Estimates, from a fitted model

# ML-estimated band gap [eV]
B0.7Ga0.3P: 2.1
CdNi0.2H3.8C3SBrN3 [Pbcn, #60]: 3.5
RbZnSBrO4: 6.0
MgAg2GeAs6S13: 1.9
Mg2Sn0.98Si0.02Se4: 1.8
K2.85Rb0.15InP2: 1.4
Ca3H4C4Cl4O4: 5.4
In0.62Cu0.635Si0.0188Ge0.3563Se2: 1.3
CdAl4As4S: 2.2
BaGe1.8Sn0.2Se5: 2.0
Pr0.9Ca0.1MnS3: 1.2
Bi3 Br3 I4 Se3 Sn1: 1.3
Pb0.8Ba0.2Se: 0.71
As2 Ga13 In1 P10 Sb2: 1.7
Fe0.8Sc0.2Au3O6: 1.6
PtSe1.84Hf0.16: 0.77